Estimates, from a fitted model

Specification: ML-estimated longitudinal sound velocity of NaTbSe2, 3.78 km/s